Machine-learning estimates (not first-principles results).

- NiZr$_3$Ti$_2$ (space group #189): ML-DFT (r2SCAN) mean sound speed 2.76 km/s
- Sc$_5$GeP$_4$ (space group #87): ML-DFT (r2SCAN) resistivity times mean free path along best axis 22.4 ×10⁻¹⁶ Ω m²